ML estimates for possibly hypothetical materials (not calculations)

| crystal | space group | theory | work function [eV] |
|---|---|---|---|
| Hf$_{3}$W$_{3}$Ni$_{2}$(02-21) surface | #155 | ML-r²SCAN | 3.90 |
| Ba$_{3}$Ir$_{3}$Au$_{2}$(021) surface | #63 | ML-r²SCAN | 2.22 |